By comparison, the ML-estimated energy gap of Rb1.8K0.2BaNb2Se11 is 1.54 electron-volts.
By comparison, the ML-estimated energy gap of Zn1.93Ag0.07O3 is 3.69 electron-volts.